Machine-learning estimates, not calculations

According to ML-predicted r2SCAN+rVV10, P42/mnm RuO2(110) on P6/mmm MgB2(10-11) has an ideal work of separation (W_sep) of 3.09 J m⁻².
At the ML-predicted r2SCAN+rVV10 level, P63/mmc NiAs(10-10) on Cmcm InI(010) (remark: this method failed a lab check: work of separation) shows an ideal work of separation (W_sep) of 0.47 J m⁻².
At the ML-predicted r2SCAN+rVV10 level, Pb(111) [Fm-3m]/TiO2(101) [P42/mnm] (remark: this method failed a lab check: work of separation) shows an ideal work of separation (W_sep) of 0.52 J m⁻².
At the ML-predicted r2SCAN+rVV10 level, Nb4AlC3(0001) [P63/mmc]/ZnPdF6(01-12) [R-3] (remark: this method failed a lab check: work of separation) shows an ideal work of separation (W_sep) of 5.98 J m⁻².
According to ML-predicted r2SCAN+rVV10, IrO2(100) [P42/mnm]/K2Pt(110) [Fm-3m] (remark: this method failed a lab check: work of separation) has an ideal work of separation (W_sep) of 1.53 J m⁻².
According to ML-predicted r2SCAN+rVV10, BaHI(001) [P4/nmm]/InSe(0001) [P63/mmc] has an ideal work of separation (W_sep) of 0.18 J m⁻².
At the ML-predicted r2SCAN+rVV10 level, ZnAl2O4(110) [Fd-3m]/CaSnO3(10-14) [R-3] shows an ideal work of separation (W_sep) of 2.14 J m⁻².
According to ML-predicted r2SCAN+rVV10, PtSe2(0001) [P-3m1]/SiC2N4(110) [Pn-3m] (remark: this method failed a lab check: work of separation) has an ideal work of separation (W_sep) of 0.15 J m⁻².
According to ML-predicted r2SCAN+rVV10, V3S(101) [I-42m]/PrCd(111) [Pm-3m] has an ideal work of separation (W_sep) of 2.53 J m⁻².
At the ML-predicted r2SCAN+rVV10 level, Hf2Te(100) [C2/m]/Ba5Ta4O15(0001) [P-3m1] (remark: this method failed a lab check: work of separation) shows an ideal work of separation (W_sep) of 0.83 J m⁻².
At the ML-predicted r2SCAN+rVV10 level, SrSn(010) [Cmcm]/CuAlSe2(101) [I-42d] (remark: this method failed a lab check: work of separation) shows an ideal work of separation (W_sep) of 0.86 J m⁻².
According to ML-predicted r2SCAN+rVV10, SiO2(10-10) [P3221]/Nb2O5(001) [C2/c] has an ideal work of separation (W_sep) of 2.1 J m⁻².
At the ML-predicted r2SCAN+rVV10 level, Sr2Nb5O9(001) [P4/mmm]/Pt2Si(112) [I4/mmm] shows an ideal work of separation (W_sep) of 1.76 J m⁻².
According to ML-predicted r2SCAN+rVV10, Pm-3m Pd3Sn(100) on I41/amd Mo2N(101) has an ideal work of separation (W_sep) of 4.23 J m⁻².
According to ML-predicted r2SCAN+rVV10, the TiAl(101)/MoC(10−11) interface (remark: this method has passed no lab check, and failed one on pairs that react) has a separation work of 3.77 J m⁻².
According to ML-predicted r2SCAN+rVV10, the Na(110)/WC-terminated W2C(110) interface (remark: this method has passed no lab check, and failed one on pairs that react) has a separation work of 1.52 J m⁻².